Formula & Theory & Remark & ΦBn [eV] \\
\hline
LiPb (10-11) [R-3m] contact to CdZnTe2 (001) [P-4m2] [zincblende (100)] & ML-r2SCAN+rVV10 with HSE06 band edges & this method failed a lab check & 0.48 \\
Pd3Sn (100) [Pm-3m] contact to SrF2 (111) [Fm-3m] & ML-r2SCAN+rVV10 with HSE06 band edges & this method failed a lab check & 3.71 \\
Al (111) [Fm-3m] contact to Y2MoO6 (100) [C2/c] & ML-r2SCAN+rVV10 with HSE06 band edges & this method failed a lab check & 0.42 \\
AuSn (10-11) [P6_3/mmc] contact to BP (110) [F-43m] & ML-r2SCAN+rVV10 with HSE06 band edges & this method failed a lab check & 1.37 \\
ScGe (111) [Cmcm] contact to Ga2Se3 (010) [Cc] & ML-r2SCAN+rVV10 with HSE06 band edges & this method failed a lab check & 0.76 \\
TiC (100) [Fm-3m] contact to Ca4Sb2O (001) [I4/mmm] & ML-r2SCAN+rVV10 with HSE06 band edges & this method failed a lab check & 1.17 \\
Cu3Sn (100) [Pmmn] contact to AlInN2 (110) [Pmc2_1] [wurtzite (10-10)], lattice match 2 & ML-r2SCAN+rVV10 with HSE06 band edges & this method failed a lab check & 0.55 \\
ScS (100) [Fm-3m] contact to CaO2 (001) [I4/mmm] & ML-r2SCAN+rVV10 with HSE06 band edges & this method failed a lab check & 2.46 \\
Sb (0001) [R-3m] contact to CdS (100) [F-43m] & ML-r2SCAN+rVV10 with HSE06 band edges & this method failed a lab check & 0.70 \\
Fm-3m PtIn2(111) on Pnna BiTaO4(010) & ML-r2SCAN+rVV10 with HSE06 band edges & this method failed a lab check & 1.53 \\
CoSi (111) [P2_13] contact to NaCl (100) [Fm-3m] & ML-r2SCAN+rVV10 with HSE06 band edges & this method failed a lab check & 2.54 \\
Ti5Se4 (100) [I4/m] contact to Sn2S3 (001) [Pnma] & ML-r2SCAN+rVV10 with HSE06 band edges & this method failed a lab check & 0.34 \\
Nb3Si (100) [P4_2/n] contact to K3AuO (100) [Pm-3m] & ML-r2SCAN+rVV10 with HSE06 band edges & this method failed a lab check & -0.06 \\
Pnma NiSi(001) on P42/nmc HfO2(001) & ML-r2SCAN+rVV10 with HSE06 band edges & this method failed a lab check & 1.50 \\
Pt2Si (100) [I4/mmm] contact to AlInAs2 (100) [P-4m2] [zincblende (110)] & ML-r2SCAN+rVV10 with HSE06 band edges & this method failed a lab check & 0.55 \\
TiN (100) [Fm-3m] contact to BaZrO3 (110) [Pm-3m], lattice match 2 & ML-r2SCAN+rVV10 with HSE06 band edges & this method failed a lab check & 0.34 \\
Fm-3m Cu(100) on F-43m InAs(110), fit 2 & ML-r2SCAN+rVV10 with HSE06 band edges & this method failed a lab check & -0.37 \\
SrTl (110) [Pm-3m] contact to PbTiO3 (100) [Pm-3m] & ML-r2SCAN+rVV10 with HSE06 band edges & this method failed a lab check & 0.11 \\
Na (110) [Im-3m] contact to BaI2 (100) [Pnma] & ML-r2SCAN+rVV10 with HSE06 band edges & this method failed a lab check & 0.46 \\
Ti2AlC (0001) [P6_3/mmc] contact to ZnAl2S4 (110) [Fd-3m] & ML-r2SCAN+rVV10 with HSE06 band edges & this method failed a lab check & 0.87 \\
VN (100) [Fm-3m] contact to BaO2 (001) [I4/mmm] & ML-r2SCAN+rVV10 with HSE06 band edges & this method failed a lab check & 1.65 \\
PrCd (110) [Pm-3m] contact to Y2SiO5 (10-1) [C2/c] & ML-r2SCAN+rVV10 with HSE06 band edges & this method failed a lab check; 4f levels left out & 1.50 \\
P42/mnm MoO2(100) on I-42d ZnSiAs2(100) & ML-r2SCAN+rVV10 with HSE06 band edges & this method failed a lab check & 1.35 \\
Nb (100) [Im-3m] contact to KHoTe2 (10-11) [R-3m] & ML-r2SCAN+rVV10 with HSE06 band edges & this method failed a lab check; 4f levels left out & 0.34 \\
Hf2Si (211) [I4/mcm] contact to Sb2TeSe2 (0001) [R3m] & ML-r2SCAN+rVV10 with HSE06 band edges & this method failed a lab check & -0.10 \\
WC (10-10) [P-6m2] contact to LiZnP (110) [F-43m] & ML-r2SCAN+rVV10 with HSE06 band edges & this method failed a lab check & 0.66 \\
P63/mmc V2AlC(0001) on I-42m Cu2CdSiTe4(103) & ML-r2SCAN+rVV10 with HSE06 band edges & this method failed a lab check & 0.74 \\
Al (110) [Fm-3m] contact to CaTa4O11 (11-20) [P6_322] & ML-r2SCAN+rVV10 with HSE06 band edges & this method failed a lab check & 0.70 \\
Al (100) [Fm-3m] contact to Ca5P3O12F (0001) [P6_3/m] & ML-r2SCAN+rVV10 with HSE06 band edges & this method failed a lab check & 3.01 \\
C (0001) [P6_3/mmc] contact to CaIr2P2 (0001) [P3_221] & ML-r2SCAN+rVV10 with HSE06 band edges & this method failed a lab check & 0.45 \\
Ga (001) [Cmce] contact to InP (110) [F-43m] & ML-r2SCAN+rVV10 with HSE06 band edges & this method failed a lab check & 0.47 \\
CoS2 (100) [Pa-3] contact to ScAlN2 (100) [Pmc2_1] [wurtzite (11-20)] & ML-r2SCAN+rVV10 with HSE06 band edges & this method failed a lab check & 2.63 \\